Machine-learning estimates, not calculations

estimated HSE06 run on diamond cubic Si (space group Fd-3m), silver replacing a silicon atom paired with silver in place of one silicon atom finished: neutral binding energy = 1.71 eV